Estimated by a model fitted to DFT

Task: estimate the ML-r2SCAN+rVV10 result for a tetragonal Nb4N5(100)/tetragonal Ti5Se4(110) junction.
Answer: ideal work of separation (W_sep) 1.69 J/m²

Task: estimate the ML-r2SCAN+rVV10 result for a cubic BaNbO3(110)/tetragonal CuInSe2(103) junction (remark: this method failed a lab check: work of separation).
Answer: ideal work of separation (W_sep) 1.14 J/m²

Task: estimate the ML-r2SCAN+rVV10 result for a cubic Rh(111)/tetragonal BaCu2O2(001) junction (remark: this method failed a lab check: work of separation).
Answer: ideal work of separation (W_sep) 1.59 J/m²

Task: estimate the ML-r2SCAN+rVV10 result for a tetragonal RbN3(101)/orthorhombic LiC(101) junction.
Answer: ideal work of separation (W_sep) 0.4 J/m²

Q: What does ML-r2SCAN+rVV10 give for P4/mbm Hf3Si2(100) on R-3m NaN3(01-12) (remark: this method failed a lab check: work of separation)?
A: The ideal work of separation (W_sep) is 1.37 J/m².

Q: What does ML-r2SCAN+rVV10 give for Pm-3m MgAg(100) on I4/mmm In(101)?
A: The ideal work of separation (W_sep) is 1.55 J/m².

Q: What does ML-r2SCAN+rVV10 give for a cubic LiBr(110)/cubic Ca2Nb2O7(110) junction?
A: The ideal work of separation (W_sep) is 0.56 J/m².

Q: What does ML-r2SCAN+rVV10 give for a Pt(001) coating on YTaO4(010) (remark: this method failed a lab check: a work of adhesion's change between two substrates)?
A: The separation work is 0.85 J/m².

Q: What does ML-r2SCAN+rVV10 give for a rhombohedral PdCoO2(01-12)/cubic CaF2(111) junction (remark: this method failed a lab check: work of separation)?
A: The ideal work of separation (W_sep) is 0.66 J/m².

Q: What does ML-r2SCAN+rVV10 give for a cubic TaC(100)/cubic ThN(100) junction?
A: The ideal work of separation (W_sep) is 2.08 J/m².

Task: estimate the ML-r2SCAN+rVV10 result for a tetragonal MnPt(110)/orthorhombic DyCl3(001) junction (remark: this method failed a lab check: work of separation).
Answer: ideal work of separation (W_sep) 0.66 J/m²

Task: estimate the ML-r2SCAN+rVV10 result for C2/m Nb6C5(11-1) on Fm-3m Th(111).
Answer: ideal work of separation (W_sep) 3.45 J/m²

Task: estimate the ML-r2SCAN+rVV10 result for Pm-3m TmIn3(111) on Pbam Ca2SnO4(010) (remark: this method failed a lab check: work of separation).
Answer: ideal work of separation (W_sep) 2.15 J/m²

Task: estimate the ML-r2SCAN+rVV10 result for an orthorhombic SrSn(010)/cubic Ag(100) junction.
Answer: ideal work of separation (W_sep) 1.16 J/m²

Task: estimate the ML-r2SCAN+rVV10 result for a tetragonal Sn(100)/hexagonal La10Si8O3(10-10) junction.
Answer: ideal work of separation (W_sep) 1.62 J/m²

Q: What does ML-r2SCAN+rVV10 give for Pt(001) on NiSi(011) (MnP structure) (remark: this method has passed no lab check, and failed one on pairs that react)?
A: The separation work is 4.41 J/m².

Task: estimate the ML-r2SCAN+rVV10 result for a tetragonal Hf5Te4(100)/cubic PdCu3(100) junction.
Answer: ideal work of separation (W_sep) 1.66 J/m²

Task: estimate the ML-r2SCAN+rVV10 result for Fd-3m LaRu2(110) on Pm-3m ZrRu(110).
Answer: ideal work of separation (W_sep) 3.66 J/m²

Task: estimate the ML-r2SCAN+rVV10 result for a cubic LaNi2(111)/trigonal BeF2(10-10) junction (remark: this method failed a lab check: work of separation).
Answer: ideal work of separation (W_sep) 1.24 J/m²

Q: What does ML-r2SCAN+rVV10 give for Pnma Cr3C2(100) on Pm-3m NbIr3(110)?
A: The ideal work of separation (W_sep) is 5.63 J/m².

Task: estimate the ML-r2SCAN+rVV10 result for a cubic CoSi(100)/tetragonal CdZnTe2(100) [zincblende (110)] junction (remark: this method failed a lab check: work of separation).
Answer: ideal work of separation (W_sep) 1 J/m²

Q: What does ML-r2SCAN+rVV10 give for a tetragonal AlInP2(100) [zincblende (110)]/cubic ZnAl2S4(110) junction?
A: The ideal work of separation (W_sep) is 0.75 J/m².

Task: estimate the ML-r2SCAN+rVV10 result for a tetragonal Nb3Si2(110)/orthorhombic ZrGe2(021) junction.
Answer: ideal work of separation (W_sep) 3.39 J/m²

Task: estimate the ML-r2SCAN+rVV10 result for a cubic Ir(110)/tetragonal WSi2(001) junction.
Answer: ideal work of separation (W_sep) 5.17 J/m²